Predictions of a model fitted to DFT for known or invented materials

When CrRh4Ge2 in R-3m is calculated with ML-DFT-r2SCAN, the interband ε2 (3 eV) is 16.1. When Ca3LaMg4Fe3Ru in Cmm2 is calculated with ML-DFT-r2SCAN, the interband ε2 (3 eV) is 9.3. When Sc8Ru2In in Imm2 is calculated with ML-DFT-r2SCAN, the interband ε2 (3 eV) is 15.4. When PuMgPt in P-62m is calculated with ML-DFT-r2SCAN, the interband ε2 (3 eV) is 8.9. When La2F3Zn4Ga in P-4m2 is calculated with ML-DFT-r2SCAN, the interband ε2 (3 eV) is 9.0. We ran ML-DFT-r2SCAN on Ta6CrRe5 in P2221 and found that its interband ε2 (3 eV) is 23.2. When Ta3Si in Pm-3m is calculated with ML-DFT-r2SCAN, the interband ε2 (3 eV) is 19.1. We ran ML-DFT-r2SCAN on SrY2Zn2Pt7 in R-3m and found that its interband ε2 (3 eV) is 12.0. We ran ML-DFT-r2SCAN on CaAuCu4 in F-43m and found that its interband ε2 (3 eV) is 9.0. We ran ML-DFT-r2SCAN on Al3Mg5 in Cmcm and found that its interband ε2 (3 eV) is 5.10. When Ti2Cr2Co6NiIr in Immm is calculated with ML-DFT-r2SCAN, the interband ε2 (3 eV) is 25.8. We ran ML-DFT-r2SCAN on Hf2ZrSc3Br3N3 in R-3m and found that its interband ε2 (3 eV) is 6.64. We ran ML-DFT-r2SCAN on Pd8SnGe2 in Immm and found that its interband ε2 (3 eV) is 9.7. When Y2VZnAs in P4/mmm is calculated with ML-DFT-r2SCAN, the interband ε2 (3 eV) is 12.9. When Zr2Ir5Al in Pbam is calculated with ML-DFT-r2SCAN, the interband ε2 (3 eV) is 26.4. When Cu5P in P4/mmm is calculated with ML-DFT-r2SCAN, the interband ε2 (3 eV) is 11.1. When Y2Sc2Zn3GaRh8 in P-6m2 is calculated with ML-DFT-r2SCAN, the interband ε2 (3 eV) is 12.5. We ran ML-DFT-r2SCAN on Ra4Cu2Sn9Te18 in P4/nmm and found that its interband ε2 (3 eV) is 14.2. We ran ML-DFT-r2SCAN on NbRu6Al5 in Fmmm and found that its interband ε2 (3 eV) is 18.3. We ran ML-DFT-r2SCAN on La4Ag3Zn in P4/mmm and found that its interband ε2 (3 eV) is 7.28. When Zr3MoRuGa in P3m1 is calculated with ML-DFT-r2SCAN, the interband ε2 (3 eV) is 21.0. When La3Nb2Al9 in Immm is calculated with ML-DFT-r2SCAN, the interband ε2 (3 eV) is 15.5. When La2Pd5Au5 in Pmmm is calculated with ML-DFT-r2SCAN, the interband ε2 (3 eV) is 11.8. When Zr2IrCu in Pmc2_1 is calculated with ML-DFT-r2SCAN, the interband ε2 (3 eV) is 15.7.